Calculated results with some random noise added

monoclinic HfO2, nearest-neighbour pair of Lu on the Hf sublattice and substitutional Y on the Hf site by approximate HSE06 → transition level for 0/-2 relative to the VBM 1.62 eV
zinc-blende CdTe (F-43m), As-on-Te substitution adjacent to As on the Te sublattice by approximate HSE06 (remark: a lower state of As_Te–As_Te(-1) may be missing) → transition level below conduction band (-1/-2) 1.03 eV
zinc-blende SiGe (F-43m), B at a site normally held by Ge with the Si monovacancy as its nearest neighbour, an ordered alloy by approximate HSE06 (remark: at or just beyond a band edge in HSE06) → (-2/-3) level measured from the valence band maximum 1.18 eV
HfZrO4 (Pc), Ga on Hf's site next to Y on Zr's site, an ordered alloy by approximate HSE06 (remark: Ga_Hf–Y_Zr(-4) can rearrange into a lower defect; some electrons of Ga_Hf–Y_Zr(-4) may be the host's own; the host may rearrange around Ga_Hf–Y_Zr(-4)) → -2/-4 level, VBM-referenced 5.44 eV
2H-MoS2 (P63/mmc), substitutional P on the S site and the Re_Mo substitutional defect on neighbouring sites by approximate HSE06 (remark: the donor level of Re_Mo is probably too deep) → Fermi-level-dependent binding energy at the conduction band's bottom 0.3 eV
zircon (ZrSiO4), F on O's site next to N on O's site by approximate HSE06 (remark: the host may rearrange around F_O–N_O(-2)) → E(0/-2) − E_VBM 5.75 eV
germanium, bismuth atom occupying a germanium site next to a Sn_Ge substitution by approximate HSE06 → binding energy (positive if they attract) (Bi_Ge(+1) + Sn_Ge(0) → Bi_Ge–Sn_Ge(+1)) 0 eV
alpha-Al2O3 (R-3c), Ga on Al's site next to interstitial H by approximate HSE06 (remark: Ga_Al–H_i(-3) has rearranged away from the named sites; some electrons of Ga_Al–H_i(-3) may be the host's own; some electrons of Ga_Al(-2) may be the host's own) → binding energy (positive if they attract) (Ga_Al(-2) + H_i(-1) → Ga_Al–H_i(-3)) -0.65 eV
hcp Ti, Al_Ti bound to a nearest-neighbour Ti vacancy by approximate r2SCAN → activation energy for migration (within the (0 0 1) plane) 1.09 eV
zinc-blende ZnTe, substitutional P on the Te sublattice paired with the Zn vacancy by approximate HSE06 (remark: the host may rearrange around P_Te–v_Zn(+1); P_Te–v_Zn can rearrange into a lower defect) → binding energy (positive if they attract) (P_Te(-1) + v_Zn(0) + 2 h⁺ → P_Te–v_Zn(+1)) 1.19 eV
monoclinic ZrO2 (P21/c), substitutional Al on the Zr sublattice next to a H atom at an interstitial site by approximate HSE06 → binding energy with pair and constituents neutral 4.8 eV
AlAs (F-43m), Zr_int with charge +1, zinc-blende, unpaired electrons: 3 by approximate HSE06 (remark: If the spin changes on the way, to 1 unpaired electrons, the barrier in r2SCAN could be as low as 1.82 eV) → kinetic barrier to long-range diffusion (in all three dimensions) 2.14 eV
α-quartz SiO2 (P3221), C on O's site next to Ge on Si's site by approximate HSE06 (remark: C_O–Ge_Si(+3) can rearrange into a lower defect; C_O–Ge_Si(+3) has rearranged away from the named sites; C_O–Ge_Si(+3) may not be converged; C_O–Ge_Si can rearrange into a lower defect; the host may rearrange around C_O–Ge_Si(+3)) → binding energy for E_F pinned at the valence band's top 2.2 eV
beta-Si3N4, substitutional Al on the Si sublattice paired with a vacancy on the N site by approximate HSE06 (remark: at or just beyond a band edge in HSE06) → energy of the -2/-3 transition above the valence band top 5.84 eV
InP, mobile interstitial Ti in the +2 charge state, zinc-blende, unpaired electrons: 2 by approximate r2SCAN → migration barrier (in all three dimensions) 1.08 eV
In2O3, Hf on the In site paired with a In vacancy carrying total charge -2, bixbyite by approximate HSE06 → migration barrier (in all three dimensions) 2.6 eV
bulk 2H-WSe2, vacancy on the selenium site beside a Re_W substitution by approximate HSE06 (remark: the donor level of Re_W is probably too deep) → binding energy evaluated at mid-gap 0.53 eV
4H-SiC (P63mc), Si at a site normally held by C and Cl on the C sublattice on neighbouring sites by approximate HSE06 → charge-conserving binding energy for Cl_C(-1) + Si_C(0) → Cl_C–Si_C(-1) -0.29 eV
wurtzite AlN, B on Al's site next to Sc on Al's site by approximate HSE06 → binding energy for E_F pinned at the conduction band's bottom -0.14 eV
anatase TiO2, nearest-neighbour pair of an extra H atom between lattice sites and an empty Ti lattice site by approximate HSE06 → binding energy (positive if they attract) (Fermi level at the conduction band's bottom) 0.97 eV
monoclinic Ga2O3, single F atom replacing O with the N_O substitutional defect as its nearest neighbour by approximate HSE06 → +1/0 level below the conduction band minimum 2.58 eV
zinc-blende ZnS, first-neighbour pair formed by a vacancy on the S sublattice and a vacancy on the Zn sublattice by approximate HSE06 → complex binding energy, v_S(+2) + v_Zn(-2) → v_S–v_Zn(0) 2.47 eV
In0.5Ga0.5As, with In and Ga in alternate (001) planes (the real alloy is mostly random), Si_Ga-Sn_In pair by approximate HSE06 → binding energy (positive if they attract) (Si_Ga(+1) + Sn_In(+1) → Si_Ga–Sn_In(+2)) -0.33 eV
bromellite (BeO), single Li atom replacing Be adjacent to a single B atom replacing Be by approximate HSE06 (remark: some electrons of B_Be–Li_Be(-4) may be the host's own; B_Be–Li_Be(-4) may not be converged) → depth of the -2/-4 level below the CBM 0.72 eV